Estimated by a model fitted to DFT

* P63/mmc Hf(0001) on P63mc MoN(11-20): ML-estimated r2SCAN+rVV10 work of separation 4.8 J m⁻²
* film of W2C(111) on PtAl(100): ML-estimated r2SCAN+rVV10 work of separation 3.4 J m⁻²
* Fm-3m LaTe(100) on Pbcn AlTaO4(010): ML-estimated r2SCAN+rVV10 (remark: this method failed a lab check: work of separation) work of separation 1.4 J m⁻²
* film of TiTc(100) on WN(10-10): ML-estimated r2SCAN+rVV10 work of separation 3.5 J m⁻²
* film of NiSb(10-10) on TaN(10-10) (P-62m): ML-estimated r2SCAN+rVV10 work of separation 2.5 J m⁻²
* film of ScNi2(100) on Sc5Ge3(10-10): ML-estimated r2SCAN+rVV10 work of separation 3.2 J m⁻²
* Cmcm ScSi(001) on P-3m1 MgBr2(0001): ML-estimated r2SCAN+rVV10 (remark: this method failed a lab check: work of separation) work of separation 0.3 J m⁻²
* film of MoB2(10-14) on Ag2SeO4(001): ML-estimated r2SCAN+rVV10 (remark: this method failed a lab check: work of separation) work of separation 2 J m⁻²